Machine-learning estimates, not calculations

Formula & System & Functional & Result \\
\hline
m-HfO₂ & Mo–Mn defect pair (Mo(Hf)–Mnᵢ) & surrogate HSE06 & pair binding energy (Mo(Hf)⁺¹ + Mnᵢ⁺¹ ⇌ (Mo(Hf)–Mnᵢ)⁺², isolated defects minus complex) 0.3 eV \\
low quartz (SiO₂) & Ga–Li defect pair (Ga(O)–Liᵢ) & ML-estimated HSE06 & pair binding energy (E_F at the VBM, isolated defects minus complex) -1.53 eV \\